# Neural-network predictions for materials that may not exist (not calculations)

1. orthorhombic NaPtAsS2 (Cmc21): ML-HSE06 high-frequency dielectric constant 8.5